# Properties predicted by machine learning for materials that may not exist (not simulated directly)

[ML-r²SCAN] orthorhombic Cr₂Au₃Sr (No. 63): compression modulus = 80 GPa